Formula & Symmetry & Case & Functional & Remark & Result \\
\hline
amorphous Si17Sb5Te78 & - & - & ML-r2SCAN+D3 & a learned potential made the glass & predicted energy gap excluding band tails 1.08 eV \\
Cu2BeSiSe4 & I-42m & interstitial Ag, in the growth that favours it most & ML-r2SCAN with HSE06 band edges & further charges may be stable & formation energy with the Fermi level at midgap 2.14 eV \\
Ba₂ZnAs₂(010) (Ibam)/CaSnF₆(011̄2) (R3̄) interface & - & - & ML-r2SCAN+rVV10 & this method failed a lab check & work of separation W_sep 0.85 J/m2 \\
LuMgNi₄ & F4̄3m, no. 216 & - & ML-r2SCAN & - & G-modulus 69 GPa \\
NaCd2GaS4 & Pmn21 & Na migration by the vacancy mechanism, charge: 1, path: the easiest & ML-r2SCAN on a learned potential's paths & - & E_mig 0.72 eV \\
ordered Ba₀.₅Ca₁.₅Si & Pmc2₁, no. 26 & - & ML-r2SCAN & without LO-TO splitting & highest phonon wavenumber at q = 0 (without LO–TO splitting) 257 cm-1 \\
AuGa/InP(100) Schottky contact & - & - & ML-r2SCAN with HSE06 band edges & this method failed a lab check & n-type SBH 0.45 eV \\
Mg₁₂Ni₅Ti₂O₂₁ & C2, no. 5 & - & ML-HSE06 & - & static relative permittivity 12.7 \\
platinum (Pt) & - & isolated Ca solute atom & ML-r2SCAN & - & solution enthalpy referenced to the pure solute element -2.30 eV \\
YHo5N6 & C2/m & - & ML-r2SCAN & - & direction-averaged phonon thermal conductivity of the isotopically pure crystal at 300 K from the Boltzmann transport equation with r2SCAN 10.5 W/(m·K) \\
Lu₆Y₄Te₁₅ & C2/m, no. 12 & - & ML-r2SCAN+D4 & - & predicted Eg 0.99 eV \\
Nd4Ni4Sn & Immm & - & ML-r2SCAN & - & bulk modulus B 75 GPa \\
La6As4O12S3 & Fd-3m & - & ML-HSE06 & - & predicted Eg 3.06 eV \\
ErYO₃ & P1̄, no. 2 & - & ML-PBE0 & without LO-TO splitting & highest phonon wavenumber at q = 0 (without LO–TO splitting) 631 cm-1 \\
amorphous Ga65Al27La8 oxide & - & - & ML-HSE06 & a learned potential made the glass & predicted Eg (with band tails) 4.53 eV \\
Ba₂Nb₂Ga₅AgSe₁₂ & Pna2₁, no. 33 & - & ML-r2SCAN+rVV10 & - & mh* 3.7 mₑ \\
BeSi2B2 & Pnma & - & ML-r2SCAN+rVV10 & - & direction-averaged phonon thermal conductivity of the isotopically pure crystal at 300 K from the Boltzmann transport equation with r2SCAN 71 W/(m·K) \\
Cr₃Ge/InP(110) Schottky contact & - & - & ML-r2SCAN with HSE06 band edges & this method failed a lab check & n-type SBH 0.29 eV \\
magnesium tetraborate (MgB₄O₇) & Iba2, no. 45 & - & ML-r2SCAN & - & bulk modulus B 214 GPa \\
Sr₄As₂O & I4/mmm, no. 139 & carbon atom occupying an arsenic lattice site (CAs) & ML-HSE06 & further charges may be stable & acceptor ionization energy (0/-) 1.09 eV \\
ordered Ba₂LiAgSe₁.₅S₁.₅ & C2/m, no. 12 & - & ML-r2SCAN+rVV10 & - & mh* 0.92 mₑ \\
a-Si-Ta-Sc-O-N (cation ratio Si:Ta:Sc = 69:18:13, N/(N+O) = 0.4) & - & - & an ML model of a learned potential & - & dens. 3.92 g/cm3 \\
Fm-3m BaO(100) on F-43m YPtSb(110), fit 2 & - & - & ML-r2SCAN+rVV10 with HSE06 band edges & - & valence band offset (BaO relative to YPtSb) -3.02 eV \\
Fm-3m Pt(111) on Pnma Sr2Si(001) & - & - & ML-r2SCAN+rVV10 with HSE06 band edges & this method failed a lab check & n-type SBH 0.50 eV \\
Si/Si heterostructure grown on Co₀.₉₆₈₇₅Sn₀.₀₃₁₂₅(001) & - & - & ML-HSE06+SOC & this method failed a lab check & valence band offset (first layer relative to the second layer) 0.02 eV \\
Sr₄In & Pbcm, no. 57 & - & ML-r2SCAN & - & G-modulus 9.5 GPa \\
K₄Sn₃Nb₈O₂₄ & R3m, no. 160 & - & ML-r2SCAN & - & predicted Eg 0.00 eV \\
C11H12O7S & P21/m & B on C's site & ML-DD-RSH-CAM & further charges may be stable & acceptor ionization energy (0/-) 3.85 eV \\
MgIn2TiO6 & R3 & (2-1-13) surface & ML-r2SCAN & - & surface energy per unit area 1.37 J/m2 \\
ordered HfTiAl₀.₅Ga₀.₅Ag₂S₆ & P3m1, no. 156 & - & ML-r2SCAN & - & mh* 2.14 mₑ \\
TlCe(SO₄)₂ & R3̄m, no. 166 & - & ML-r2SCAN+U and HSE06 & - & static relative permittivity 12.6 \\
N₂₃H₁₆Se & P1̄, no. 2 & - & ML-HSE06 & - & predicted Eg 2.99 eV \\